Estimated by a model fitted to DFT

rhombohedral Pt$_2$Te$_3$(0001) on orthorhombic TlI(010) was studied in ML-estimated r2SCAN+rVV10 (remark: this method failed a lab check: work of separation), where its work of separation equals 0.3 J m⁻². P-3m1 NiTe2(0001) on F-43m GaP(111)B was studied in ML-estimated r2SCAN+rVV10 (remark: this method failed a lab check: work of separation), where its work of separation equals 0.6 J m⁻². Heusler Co$_2$MnGe(100) on hexagonal TaS$_2$(0001) was studied in ML-estimated r2SCAN+rVV10, where its work of separation equals 2.2 J m⁻². Ca(111) on YPO4(100) (zircon structure) was studied in ML-estimated r2SCAN+rVV10 (remark: this method failed a lab check: a work of adhesion's change between two substrates), where its work of separation equals 1.1 J m⁻². orthorhombic SrSnO$_3$(010) on tetragonal SrTiN$_2$(001) was studied in ML-estimated r2SCAN+rVV10, where its work of separation equals 3 J m⁻². rock-salt PaAs(100) on CsCl-type TmTl(100) was studied in ML-estimated r2SCAN+rVV10, where its work of separation equals 2.2 J m⁻². Within ML-estimated r2SCAN+rVV10, D03 LaMg$_3$(110) on bcc Cr(110) is found to have a work of separation of 2.7 J m⁻². Pnma MoGe2(100) on Fm-3m TaC(100) was studied in ML-estimated r2SCAN+rVV10, where its work of separation equals 1.7 J m⁻². β-Ta$_2$N(0001) on rhombohedral PtTe(0001) was studied in ML-estimated r2SCAN+rVV10, where its work of separation equals 2.5 J m⁻². Within ML-estimated r2SCAN+rVV10, hexagonal MoTe$_2$(0001) on orthorhombic PbZrO$_3$(011) is found to have a work of separation of 0.3 J m⁻². Ta(110)/Al-terminated aluminium diboride-structured AlB$_2$(0001) was studied in ML-estimated r2SCAN+rVV10 (remark: this method has passed no lab check, and failed one on pairs that react), where its work of separation equals 4.5 J m⁻². tetragonal CuAl$_2$(110) on tetragonal TiH$_2$(101) was studied in ML-estimated r2SCAN+rVV10, where its work of separation equals 1.8 J m⁻². Within ML-estimated r2SCAN+rVV10, Fm-3m Ag(100) on P63/mmc InGaO3(11-20) (remark: this method failed a lab check: work of separation) is found to have a work of separation of 1.3 J m⁻². Within ML-estimated r2SCAN+rVV10, Pb(111) on CeO2(111) (fluorite structure) (remark: this method failed a lab check: a work of adhesion's change between two substrates) is found to have a work of separation of 0.7 J m⁻². Within ML-estimated r2SCAN+rVV10, Fm-3m Cu(111) on I-42d ZnGeAs2(110) (remark: this method failed a lab check: work of separation) is found to have a work of separation of 1.8 J m⁻². Within ML-estimated r2SCAN+rVV10, C15 ZrW$_2$(111) on monoclinic MoO$_2$(010) is found to have a work of separation of 4.8 J m⁻². cubic LaCd(110) on tetragonal Nb$_3$Si$_2$(110) was studied in ML-estimated r2SCAN+rVV10, where its work of separation equals 3.1 J m⁻². Pt3Sn(111) on CaSnO3(001) (orthorhombic perovskite structure) was studied in ML-estimated r2SCAN+rVV10 (remark: this method failed a lab check: a work of adhesion's change between two substrates), where its work of separation equals 1.4 J m⁻². Ir(001)/rock salt-structured NbC(110) was studied in ML-estimated r2SCAN+rVV10 (remark: this method has passed no lab check, and failed one on pairs that react), where its work of separation equals 5.4 J m⁻². Li(110)/wurtzite-structured GaN(10$\bar{1}$0) was studied in ML-estimated r2SCAN+rVV10 (remark: this method failed its lab check), where its work of separation equals 1.8 J m⁻². Within ML-estimated r2SCAN+rVV10, tetragonal MoO$_2$(001) on tetragonal HfH$_2$(112) is found to have a work of separation of 3 J m⁻². tetragonal HgCdTe$_2$(112) [zincblende (110)] on tetragonal Ca$_4$As$_2$O(001) was studied in ML-estimated r2SCAN+rVV10, where its work of separation equals 0.5 J m⁻². Within ML-estimated r2SCAN+rVV10, Pm-3m PdCu3(110) on Pca21 HfO2(210) (remark: this method failed a lab check: work of separation) is found to have a work of separation of 1.5 J m⁻². Within ML-estimated r2SCAN+rVV10, cubic YIr$_2$(110) on cubic Si(110) (remark: this method failed a lab check: work of separation) is found to have a work of separation of 4.3 J m⁻². bcc Mo(100) on tetragonal Cu$_2$ZnSnSe$_4$(100) was studied in ML-estimated r2SCAN+rVV10 (remark: this method failed a lab check: work of separation), where its work of separation equals 3.2 J m⁻². cubic Mo$_3$Ga(110) on fcc Au(111) was studied in ML-estimated r2SCAN+rVV10, where its work of separation equals 3.7 J m⁻². Within ML-estimated r2SCAN+rVV10, MAX-phase Ti$_2$AlN(0001) on trigonal HfS$_2$(0001) (remark: this method failed a lab check: work of separation) is found to have a work of separation of 2.3 J m⁻². fcc Cu(111) on tetragonal FeNi(100) was studied in ML-estimated r2SCAN+rVV10, where its work of separation equals 3.7 J m⁻². Within ML-estimated r2SCAN+rVV10, P-3m1 TiTe2(0001) on F-43m BP(100) (remark: this method failed a lab check: work of separation) is found to have a work of separation of 0.9 J m⁻². Within ML-estimated r2SCAN+rVV10, bcc Li(111) on fcc Ag(111) is found to have a work of separation of 1.6 J m⁻². I4/mcm Mo5Si3(100) on P213 RhSi(100) was studied in ML-estimated r2SCAN+rVV10, where its work of separation equals 4.1 J m⁻². Within ML-estimated r2SCAN+rVV10, Pb(001)/GeO$_2$(100) (rutile type) (remark: this method failed a lab check: a work of adhesion's change between two substrates) is found to have a work of separation of 0.5 J m⁻².